crystal	space group	case	theory	result
cubic Fr2PtH6	Fm-3m	-	ML-r2SCAN meta-GGA	vibrational Helmholtz free energy at 600 K 8 meV atom⁻¹
(100)-oriented cubic Mn2GeAl surface	F-43m	-	ML-r2SCAN meta-GGA	directionally averaged tensile surface stress 1.01 N/m
Re(0001) on Na2O(110) (antifluorite structure)	-	-	ML-r²SCAN+rVV10	interfacial separation 2.30 Å
tetragonal ZnAl2S4	P-42m	-	ML-r2SCAN meta-GGA	vibrational Helmholtz free energy at 50 K 49.5 meV atom⁻¹
Th10Sc2In2Sn7Au8	I4/mcm	-	ML-r2SCAN meta-GGA	Young modulus 105 GPa
Tl3CrF4	Pm-3m	-	ML-r²SCAN+U	energetic preference for ferromagnetism over the lowest-lying alternative ordering -3 meV per magnetic atom
orthorhombic InHf2O4N	Cmcm	at T = 300 K	ML-r2SCAN meta-GGA	κ_lat (grain size 100 nm) 5.7 W/(m K)
cubic ScAl3As4	P-43m	-	ML-r²SCAN shifted to the HSE06 gap	predicted absorption onset energy minus bandgap 0.318 eV